Approximate values from a learned model for known or invented materials (not simulated directly)

Compound & Symmetry & System & Method & Result \\
\hline
ZnCo2(AsO4)2 & P-1 & - & ML-r2SCAN+U and HSE06 & low-frequency dielectric constant 9 \\
Si5N6H2 & R-3m & (0001) surface & ML-r2SCAN meta-GGA & IP 5.3 eV \\
SnGeSi2 & P2/m & - & ML-r2SCAN meta-GGA & bulk modulus B_0 70 GPa \\
Ag2SO4 & Fddd & - & ML-r2SCAN+rVV10 & formation enthalpy -1.0 eV atom⁻¹ \\